| formula | theory | Schottky barrier to the conduction band [eV] |
|---|---|---|
| La-terminated X1 oxyorthosilicate-structured La2SiO5(010)/TiN(001) interface | ML-r²SCAN+rVV10 with HSE06 band edges | 1.4 |